Calculated results with some random noise added

alpha-Al2O3 (R-3c), La_Al substitution paired with Zn in place of one Al atom / approximate HSE06 (remark: La_Al–Zn_Al(+3) may not be converged; the host may rearrange around La_Al–Zn_Al(+3)) / Fermi-level-dependent binding energy at the valence band's top 0.32 eV